Machine-learning estimates, not calculations

surrogate HSE06 run on diamond cubic Si [Fd-3m], interstitial N and one Pt atom in place of a host Si atom on neighbouring sites finished: association energy for Pt_Si(-1) + N_i(0) → Pt_Si–N_i(-1) = 1.62 eV
ML-estimated HSE06 run on monoclinic HfO2 [P21/c], one Mn atom in an interstitial position as a nearest neighbour of Ti substituting for Hf finished: stabilization energy of the pair in Ti_Hf(0) + Mn_i(0) → Ti_Hf–Mn_i(0) = 0.69 eV
ML-estimated HSE06 run on α-Al2O3, S on O's site next to interstitial O finished: association energy for S_O(+2) + O_i(0) → S_O–O_i(+2) = 2.25 eV